README: all listed values are machine-learned estimates of what the stated method would give and should not be cited as calculations or measurements. Some random noise has been added.

The entry for Cr(110) on NbB(111) (CrB type) with Mn at a dose of 4.9e14 cm^-2 where the two meet (remark: not checked against measurements) records the surrogate r2SCAN meta-GGA work of separation after relaxation as about 4.9 J/m^2.
For the Au(111)/CeO2(110) (fluorite type) interface with Cr at a dose of 4.8e14 cm^-2 (remark: not checked against measurements), the work of separation (relaxed, with the impurity staying on whichever surface gives the lower energy) at the surrogate r2SCAN meta-GGA level of theory is about 1.9 J/m^2.
The film-substrate work of separation (including relaxation, with the impurity remaining on the surface where it is more stable) for the In(101)/HfSi(111) (FeB type) interface after the addition of H impurities at 3.1e14 cm⁻² (remark: not checked against measurements), according to surrogate r2SCAN meta-GGA, is about 1.0 J/m^2.
Result for NiSi(011) (MnP type) coated with Cu(111), with 0.54 ML of C at the boundary (remark: not checked against measurements), surrogate r2SCAN meta-GGA level, relaxed work of separation (cost per unit area of detaching the film, with the impurity on the more favourable face): about 1.83 J/m^2.
For the relaxed separation work of a film of Ti(0001) on TeO2(101) (paratellurite type) with Cl at a coverage of 0.50 ML at the interface (remark: not checked against measurements), surrogate r2SCAN meta-GGA yields about 2.8 J/m^2.
With exchange and correlation described by surrogate r2SCAN meta-GGA, the work of separation after relaxation for the In(101)/MoSi-terminated Mo3Si(001) (A15 type) boundary decorated with B impurities at 1.1e15 cm⁻² (remark: not checked against measurements) is 1.1 J/m^2.
For CuAu(101) deposited over 1.3e15 Cl atoms per square centimetre on TiSi(210) (FeB type) (remark: not checked against measurements), the surrogate r2SCAN meta-GGA work of separation (relaxed, with the impurity staying on whichever surface gives the lower energy) is 1.09 J/m^2.
Turning to a film of Nb(110) on B-terminated Ta2B(001) (CuAl2 type) with 0.56 ML of F at the interface (remark: this method has passed no lab check, and failed one on pairs that react), the surrogate r²SCAN+rVV10 work of separation (relaxed separated slabs minus the joined interface, per unit area, with the impurity on its preferred side) amounts to 1.3 J/m^2.
Turning to the Cu(111)/Ga2O3(100) (β-gallia structure) junction incorporating a sheet density of 1.1e15 H atoms per cm² (remark: this method failed a lab check: a work of adhesion's change between two substrates), the surrogate r²SCAN+rVV10 work of separation (relaxed, with the impurity staying on whichever surface gives the lower energy) amounts to about 0.5 J/m^2.
The work of adhesion (energy per area to part the interface into relaxed surfaces, leaving the impurity where the energy is lower) for the In(101)/ZrO2(111) (baddeleyite structure) stack with 6.1 atoms/nm² of S between the layers (remark: not checked against measurements), according to surrogate r2SCAN meta-GGA, is about 0.5 J/m^2.
Next is Rh(111)/Si-terminated La2SiO5(010) (X1 oxyorthosilicate type) with 1/3 ML of N between film and substrate (remark: not checked against measurements), where surrogate r2SCAN meta-GGA puts the interfacial work of separation at 0.4 J/m^2.
If surrogate r2SCAN meta-GGA is used for the Nb(110)/TiAl-terminated Ti3AlN(111) (antiperovskite type) stack with 7.4e14 Mn atoms per square centimetre between the layers (remark: not checked against measurements), the resulting relaxed work of separation (impurity left on the energetically preferred surface) is 4.18 J/m^2.
We report the surrogate r2SCAN meta-GGA relaxed work of adhesion for Nb(110) on MgF2(101) (rutile type) with 2.6e14 S atoms per square centimetre trapped beneath the film (remark: not checked against measurements) as 0.3 J/m^2.
Within the surrogate r²SCAN+rVV10 approximation, the relaxed separation energy per unit area for the interface between Fe(110) and Al-terminated LiAlO2(101) (γ-LiAlO2 type) containing S at 1/4 monolayer coverage (remark: this method failed a lab check: a work of adhesion's change between two substrates) takes the value 0.85 J/m^2.
The value we adopt for the surrogate r2SCAN meta-GGA relaxed work of separation (cost per unit area of detaching the film, with the impurity on the more favourable face) of the Bi(0001)/OsB2(110) (ruthenium diboride type) stack with 12.7 atoms/nm² of S between the layers (remark: not checked against measurements) is about 0.1 J/m^2.
